Machine-learning estimates (not first-principles results).

[ML-r2SCAN with HSE06's shift] amorphous Zn14Ag8As5Te73 (remark: a learned potential made the glass; this method failed a lab check): predicted optical band gap (Tauc) = 0.52 eV
[ML-r2SCAN with HSE06's shift] melt-quenched amorphous As₃₄Ge₂₄Se₄₂ (remark: a learned potential made the glass; this method failed a lab check): predicted optical band gap (Tauc) = 1.19 eV
[ML-r2SCAN with HSE06's shift] melt-quenched amorphous Si₀.₆₉Al₀.₂₃Hf₀.₀₈OxNy (N/(N+O) = 0.23) (remark: a learned potential made the glass; this method failed a lab check): predicted optical band gap (Tauc) = 5.06 eV
[ML-r2SCAN with HSE06's shift] amorphous Cu65Ta35 oxynitride with 30% N (remark: a learned potential made the glass; this method failed a lab check): predicted optical band gap (Tauc) = 3.12 eV